Formula; Theory; Remark; Result
HgₓCd₁₋ₓSe (x = 0.375)/CdSe interface (substrate: InSb(001)); ML-HSE06 with spin–orbit coupling; this method failed a lab check; VBO (Hg₀.₃₇₅Cd₀.₆₂₅Se − CdSe) 0.20 eV
Al₀.₁₂₅Ga₀.₈₇₅P₀.₆₂₅Sb₀.₃₇₅/AlAs₁₋ₓSbₓ (x = 0.4375) interface (substrate: GaAs(001)); ML-HSE06 with spin–orbit coupling; this method failed a lab check; VBO (Al₀.₁₂₅Ga₀.₈₇₅P₀.₆₂₅Sb₀.₃₇₅ − AlAs₀.₅₆₂₅Sb₀.₄₃₇₅) 0.09 eV
ZnSe₁₋ₓTeₓ (x = 0.125)/Si interface (substrate: GaAs(110)); ML-HSE06 with spin–orbit coupling; this method failed a lab check; VBO (ZnSe₀.₈₇₅Te₀.₁₂₅ − Si) -0.64 eV
Al0.0625Ga0.9375As0.9375Sb0.0625/In0.1875Al0.8125As0.1875P0.8125 on GaAs(110); ML-HSE06 with spin–orbit coupling; this method failed a lab check; VBO (Al₀.₀₆₂₅Ga₀.₉₃₇₅As₀.₉₃₇₅Sb₀.₀₆₂₅ − In₀.₁₈₇₅Al₀.₈₁₂₅As₀.₁₈₇₅P₀.₈₁₂₅) 0.87 eV
Al₀.₁₈₇₅Ga₀.₈₁₂₅As₀.₇₅P₀.₂₅/In₀.₃₁₂₅Ga₀.₆₈₇₅As₀.₉₃₇₅P₀.₀₆₂₅ interface (substrate: GaAs(110)); ML-HSE06 with spin–orbit coupling; this method failed a lab check; VBO (Al₀.₁₈₇₅Ga₀.₈₁₂₅As₀.₇₅P₀.₂₅ − In₀.₃₁₂₅Ga₀.₆₈₇₅As₀.₉₃₇₅P₀.₀₆₂₅) -0.33 eV
In₀.₅₆₂₅Al₀.₄₃₇₅As₀.₁₈₇₅P₀.₈₁₂₅/Hg₀.₁₂₅Zn₀.₃₇₅Mg₀.₅Se interface (substrate: InP(001)); ML-HSE06 with spin–orbit coupling; this method failed a lab check; VBO (In₀.₅₆₂₅Al₀.₄₃₇₅As₀.₁₈₇₅P₀.₈₁₂₅ − Hg₀.₁₂₅Zn₀.₃₇₅Mg₀.₅Se) 0.65 eV
CdₓMg₁₋ₓTe (x = 0.625)/CdₓMg₁₋ₓTe (x = 0.6875) interface (substrate: MgS₀.₃₁₂₅Te₀.₆₈₇₅(001)); ML-HSE06 with spin–orbit coupling; this method failed a lab check; VBO (Cd₀.₆₂₅Mg₀.₃₇₅Te − Cd₀.₆₈₇₅Mg₀.₃₁₂₅Te) -0.04 eV
In₀.₆₈₇₅Al₀.₂₅Ga₀.₀₆₂₅As/InₓAl₁₋ₓAs (x = 0.5) interface (substrate: InP(110)); ML-HSE06 with spin–orbit coupling; this method failed a lab check; VBO (In₀.₆₈₇₅Al₀.₂₅Ga₀.₀₆₂₅As − In₀.₅Al₀.₅As) 0.21 eV
MgS/AlₓGa₁₋ₓAs (x = 0.3125) interface (substrate: GaAs(001)); ML-HSE06 with spin–orbit coupling; this method failed a lab check; VBO (MgS − Al₀.₃₁₂₅Ga₀.₆₈₇₅As) -2.34 eV
MgS₁₋ₓTeₓ (x = 0.125)/Zn₀.₅₆₂₅Mg₀.₄₃₇₅S₀.₁₂₅Se₀.₆₈₇₅Te₀.₁₈₇₅ interface (substrate: Zn₀.₈₇₅Cd₀.₁₂₅Se(001)); ML-HSE06 with spin–orbit coupling; this method failed a lab check; VBO (MgS₀.₈₇₅Te₀.₁₂₅ − Zn₀.₅₆₂₅Mg₀.₄₃₇₅S₀.₁₂₅Se₀.₆₈₇₅Te₀.₁₈₇₅) -0.69 eV
In₀.₁₂₅Ga₀.₈₇₅As₀.₁₂₅Sb₀.₈₇₅/In₀.₁₈₇₅Al₀.₈₁₂₅As₀.₁₈₇₅Sb₀.₈₁₂₅ interface (substrate: GaSb(001)); ML-HSE06 with spin–orbit coupling; this method failed a lab check; VBO (In₀.₁₂₅Ga₀.₈₇₅As₀.₁₂₅Sb₀.₈₇₅ − In₀.₁₈₇₅Al₀.₈₁₂₅As₀.₁₈₇₅Sb₀.₈₁₂₅) 0.40 eV
InₓGa₁₋ₓAs (x = 0.875)/In₀.₂₅Al₀.₇₅As₀.₆₈₇₅Sb₀.₃₁₂₅ interface (substrate: InAs(001)); ML-HSE06 with spin–orbit coupling; this method failed a lab check; VBO (In₀.₈₇₅Ga₀.₁₂₅As − In₀.₂₅Al₀.₇₅As₀.₆₈₇₅Sb₀.₃₁₂₅) -0.03 eV
InₓGa₁₋ₓAs (x = 0.6875)/AlAs₁₋ₓSbₓ (x = 0.5) interface (substrate: In₀.₆₂₅Al₀.₃₇₅As(001)); ML-HSE06 with spin–orbit coupling; this method failed a lab check; VBO (In₀.₆₈₇₅Ga₀.₃₁₂₅As − AlAs₀.₅Sb₀.₅) 0.08 eV
In₀.₁₂₅Al₀.₈₇₅As₀.₃₇₅P₀.₆₂₅/GaAs₁₋ₓSbₓ (x = 0.1875) interface (substrate: GaAs(001)); ML-HSE06 with spin–orbit coupling; this method failed a lab check; VBO (In₀.₁₂₅Al₀.₈₇₅As₀.₃₇₅P₀.₆₂₅ − GaAs₀.₈₁₂₅Sb₀.₁₈₇₅) -1.04 eV
Al₀.₈₁₂₅Ga₀.₁₈₇₅As₀.₄₃₇₅Sb₀.₅₆₂₅/GaP₁₋ₓSbₓ (x = 0.4375) interface (substrate: GaAs(001)); ML-HSE06 with spin–orbit coupling; this method failed a lab check; VBO (Al₀.₈₁₂₅Ga₀.₁₈₇₅As₀.₄₃₇₅Sb₀.₅₆₂₅ − GaP₀.₅₆₂₅Sb₀.₄₃₇₅) 0.01 eV
Al₀.₆₂₅Ga₀.₃₇₅As₀.₁₂₅Sb₀.₈₇₅/InₓAl₁₋ₓSb (x = 0.1875) interface (substrate: InAs(001)); ML-HSE06 with spin–orbit coupling; this method failed a lab check; VBO (Al₀.₆₂₅Ga₀.₃₇₅As₀.₁₂₅Sb₀.₈₇₅ − In₀.₁₈₇₅Al₀.₈₁₂₅Sb) -0.05 eV
InₓAl₁₋ₓAs (x = 0.1875)/GaAs₁₋ₓPₓ (x = 0.375) interface (substrate: GaAs(001)); ML-HSE06 with spin–orbit coupling; this method failed a lab check; VBO (In₀.₁₈₇₅Al₀.₈₁₂₅As − GaAs₀.₆₂₅P₀.₃₇₅) -0.28 eV
In₀.₁₂₅Al₀.₃₇₅Ga₀.₅N/ZnO interface (substrate: Mg₀.₁₈₇₅Zn₀.₈₁₂₅O(10−10)); ML-HSE06 with spin–orbit coupling; this method failed a lab check; VBO (In₀.₁₂₅Al₀.₃₇₅Ga₀.₅N − ZnO) -0.17 eV
AlAs₁₋ₓSbₓ (x = 0.6875)/ZnTe interface (substrate: Ge₀.₈₇₅Sn₀.₁₂₅(110)); ML-HSE06 with spin–orbit coupling; this method failed a lab check; VBO (AlAs₀.₃₁₂₅Sb₀.₆₈₇₅ − ZnTe) 0.23 eV
AlAs0.1875P0.8125/GaAs on In0.0625Ga0.9375P(001); ML-HSE06 with spin–orbit coupling; this method failed a lab check; VBO (AlAs₀.₁₈₇₅P₀.₈₁₂₅ − GaAs) -1.15 eV
Si0.25Ge0.75/Si0.75Ge0.25 on GaAs(001); ML-HSE06 with spin–orbit coupling; this method failed a lab check; VBO (Si₀.₂₅Ge₀.₇₅ − Si₀.₇₅Ge₀.₂₅) 0.28 eV
In₀.₂₅Al₀.₂₅Ga₀.₅As/Ge interface (substrate: Si(001)); ML-HSE06 with spin–orbit coupling; this method failed a lab check; VBO (In₀.₂₅Al₀.₂₅Ga₀.₅As − Ge) -0.63 eV
InSb/CdSe₁₋ₓTeₓ (x = 0.6875) interface (substrate: GaSb(110)); ML-HSE06 with spin–orbit coupling; this method failed a lab check; VBO (InSb − CdSe₀.₃₁₂₅Te₀.₆₈₇₅) 1.06 eV
CdTe/CdₓMg₁₋ₓTe (x = 0.5625) interface (substrate: Hg₀.₅Zn₀.₅Te(110)); ML-HSE06 with spin–orbit coupling; this method failed a lab check; VBO (CdTe − Cd₀.₅₆₂₅Mg₀.₄₃₇₅Te) 0.33 eV
Si0.8125Ge0.0625Sn0.125/Si on Ge(001); ML-HSE06 with spin–orbit coupling; this method failed a lab check; VBO (Si₀.₈₁₂₅Ge₀.₀₆₂₅Sn₀.₁₂₅ − Si) 0.14 eV
AlₓGa₁₋ₓP (x = 0.125)/InₓGa₁₋ₓP (x = 0.4375) interface (substrate: In₀.₃₄₄Ga₀.₆₅₆P(001)); ML-HSE06 with spin–orbit coupling; this method failed a lab check; VBO (Al₀.₁₂₅Ga₀.₈₇₅P − In₀.₄₃₇₅Ga₀.₅₆₂₅P) 0.04 eV
In₀.₆₈₇₅Al₀.₂₅Ga₀.₀₆₂₅As/In₀.₉₃₇₅Ga₀.₀₆₂₅As₀.₅P₀.₅ interface (substrate: InP(001)); ML-HSE06 with spin–orbit coupling; this method failed a lab check; VBO (In₀.₆₈₇₅Al₀.₂₅Ga₀.₀₆₂₅As − In₀.₉₃₇₅Ga₀.₀₆₂₅As₀.₅P₀.₅) 0.07 eV
Al0.1875Ga0.8125As0.625P0.375/AlAs0.875P0.125 on GaAs(001); ML-HSE06 with spin–orbit coupling; this method failed a lab check; VBO (Al₀.₁₈₇₅Ga₀.₈₁₂₅As₀.₆₂₅P₀.₃₇₅ − AlAs₀.₈₇₅P₀.₁₂₅) 0.42 eV
AlAs₁₋ₓPₓ (x = 0.0625)/Al₀.₉₃₇₅Ga₀.₀₆₂₅As₀.₈₁₂₅Sb₀.₁₈₇₅ interface (substrate: GaAs(110)); ML-HSE06 with spin–orbit coupling; this method failed a lab check; VBO (AlAs₀.₉₃₇₅P₀.₀₆₂₅ − Al₀.₉₃₇₅Ga₀.₀₆₂₅As₀.₈₁₂₅Sb₀.₁₈₇₅) -0.47 eV
In₀.₁₈₇₅Ga₀.₈₁₂₅As₀.₆₈₇₅Sb₀.₃₁₂₅/Cd₀.₆₈₇₅Mg₀.₃₁₂₅S₀.₇₅Te₀.₂₅ interface (substrate: ZnS₀.₃₁₂₅Te₀.₆₈₇₅(001)); ML-HSE06 with spin–orbit coupling; this method failed a lab check; VBO (In₀.₁₈₇₅Ga₀.₈₁₂₅As₀.₆₈₇₅Sb₀.₃₁₂₅ − Cd₀.₆₈₇₅Mg₀.₃₁₂₅S₀.₇₅Te₀.₂₅) 1.14 eV
AlₓGa₁₋ₓN (x = 0.3125)/In₀.₀₆₂₅Al₀.₆₂₅Ga₀.₃₁₂₅N interface (substrate: GaN(10−10)); ML-HSE06 with spin–orbit coupling; this method failed a lab check; VBO (Al₀.₃₁₂₅Ga₀.₆₈₇₅N − In₀.₀₆₂₅Al₀.₆₂₅Ga₀.₃₁₂₅N) 0.13 eV
GaSb/InAs₁₋ₓPₓ (x = 0.875) interface (substrate: GaSb(001)); ML-HSE06 with spin–orbit coupling; this method failed a lab check; VBO (GaSb − InAs₀.₁₂₅P₀.₈₇₅) 0.75 eV